Machine-learning estimates, not calculations

At the ML-predicted hybrid DFT (HSE06) level, Cl_i–C_N in wurtzite AlN [P63mc, No. 186] shows a pair binding energy (positive = bound) for (C_N-Cl_i)[0] formed from C_N[-] + Cl_i[+] of 1.87 eV. At the surrogate hybrid DFT (HSE06) level, N_P–B_In in zinc-blende InP shows a pair binding energy (positive = bound) for neutral pair from neutral constituents of -0.3 eV. At the ML-estimated hybrid DFT (HSE06) level, C_O–B_Si in HfO4Si [I41/amd, No. 141] (remark: shallow levels aren't counted) shows a (-/2-) CTL above the VBM of 4.57 eV. At the surrogate hybrid DFT (HSE06) level, F_i–Be_Y in bixbyite O3Y2 (remark: shallow levels aren't counted) shows a (-/2-) CTL above the VBM of 1.93 eV.